Estimates, from a fitted model

Columns: ML-estimated θ_D [kelvin]; ML-estimated thermal conductivity λ [W/(m K)]; ML-estimated enthalpy of formation [eV/atom]; ML-estimated coefficient of thermal expansion [10⁻⁶/K]; ML-estimated Young's modulus [GPa]
Er3Co4Ag3Ge5 is 320 16.4 -0.47 12.8 150
Ti3Al0.93Ga0.07 is 490 8.2 -0.27 10.2 151
Ce3CoSb5 is 230 2.05 -0.97 15.1 92
HfNbLaVTi is 190 7.0 -0.03 7.5 78
AlGaPPd8Au is 270 23.4 -0.55 13.5 147
SiSbRhO6 [P42nm] is 630 10.8 -1.91 5.3 300
NbFeTe3 is 190 2.18 -0.37 15.2 53
Fe12P5 is 460 4.39 -0.42 12.2 213
Zr2Ru3Ta2 is 320 19.1 -0.53 6.8 241
NbPd2P2 is 290 10.7 -0.69 11.6 147
BaSnPt is 190 6.1 -0.91 13.4 63
TlIrSi is 220 8.5 -0.21 9.8 124
Lu2PdAl8 is 410 33.8 -0.49 13.8 155
LuRhAg4 is 230 48.1 -0.22 14.4 114
F10H4Cl4O4 is 190 1.00 -0.75 41.6 13.8
HfNbPt [Im-3m] is 240 9.5 -0.73 8.2 176